Estimates only: a machine-learned model predicted what each named method would give, and no value below is a calculation or measurement. Some random noise has been added.

Q: What is the ML-predicted HSE binding energy (positive if they attract) (between neutral defects) for Ca on Ce's site next to interstitial Cl in ceria (CeO2) (Fm-3m)? A: 0.6 eV.
This section concerns In on Si's site next to interstitial Li in diamond cubic Si (Fd-3m), whose binding energy Eb for neutral pair from neutral constituents (positive = bound) in ML-predicted HSE is about 1.5 eV.
For a Ti–Cr defect pair (Ti_i–Cr_Ge) in germanium (Ge), the ML-predicted HSE complex binding energy (positive = bound) for neutral pair from neutral constituents is about 2.1 eV.
Based on ML-predicted HSE, the binding energy of the complex (energy released on pairing) for neutral defects for the (Pt_Ge–Sn_Ge) defect complex in Ge is estimated at about 0.1 eV.
ML-predicted HSE pairing energy (neutral pair from neutral constituents, positive if bound) for a Ru–Mo defect pair (Ru_i–Mo_Si) in elemental silicon-I: 2.1 eV.
For the Ag(111)/B-ended W₂B(001) interface with C impurities at 7.6e14 cm⁻² (remark: this method has passed no lab check, and failed one on pairs that react), the ML-predicted r2SCAN+rVV10 relaxed adhesion energy (work per area to split the interface, minimized over which surface keeps the impurity) is 1.78 J/m^2.
For a defect pair of a zinc self-interstitial and a vacant tellurium site in ZnTe (zinc telluride) (F-43m, No. 216), the binding energy (positive means attraction) for neutral defects at the ML-predicted HSE level of theory is 2.2 eV.
What does ML-predicted r²SCAN give for the segregation energy (minimum dopant energy over interface sites minus its energy within the semiconductor) of the Au_i defect at the boundary between Si(111) and a film of VCoSi (remark: an idealized interface)? about -1.8 eV.
The ML-predicted r²SCAN result for the work of adhesion (energy per area to part the interface into relaxed surfaces, leaving the impurity where the energy is lower) of the Mo(110)-on-LaScO₃(010) interface carrying 1.4e15 B atoms per square centimetre (remark: not checked against measurements) is 1.72 J/m^2.
ML-predicted r2SCAN+rVV10 predicts the interfacial work of separation for the Sn(100)-on-TaSi₂(101̄1) interface carrying 13.5 Mn atoms per square nanometre (remark: this method has passed no lab check, and failed one on pairs that react) to be 2.79 J/m^2.
Applied to Se substituting for Si located at the Si(100)/Sb (arsenic type) boundary (remark: an idealized interface), ML-predicted r²SCAN gives the dopant segregation energy (positive if the dopant prefers the semiconductor interior to every interface site) as about -1.9 eV.
